Machine-learning estimates, not calculations

With ML-r2SCAN, we obtain for interstitial B atoms, q = -1 in bulk 2H-WSe2 a hopping barrier for long-range diffusion of 1.24 eV.
Calculations on Pd in interstitial configuration with charge 0 in La2O3 [P-3m1] (hexagonal) with ML-r2SCAN yield an activation energy for migration of 0.74 eV.
With estimated r2SCAN, we obtain for Bi(C) diffusing via V(C) [-2] in C [Fd-3m] (diamond-cubic) a long-range migration barrier of 9.52 eV.
With surrogate r2SCAN, we obtain for interstitial Sn diffusion in SiC [F-43m] (3C, charge 0) a migration barrier of 1.8 eV.
Calculations on substitutional N on the O sublattice diffusing with a O vacancy, q = +3 in ZrO2 (tetragonal) with ML-r2SCAN yield a migration barrier of 1.08 eV.
With ML-predicted HSE06, we obtain for Ta_Sc bound to a nearest-neighbour Sc vacancy [-1] in Sc2O3 (bixbyite) a migration barrier of 3.51 eV.
With ML-HSE06, we obtain for Co_i [+2] in HfO2 [Pca21] (polar orthorhombic) a diffusion barrier of 2.95 eV.
Calculations on Cr atom at an interstitial site with charge +3 in ZnTe (zinc-blende) with ML-r2SCAN yield a migration barrier of 0.93 eV.
With surrogate HSE06, we obtain for the -1 state of Cl substituting O and migrating via a O vacancy in Al2O3 [R-3c] (corundum) a rate-limiting migration barrier of 5.34 eV.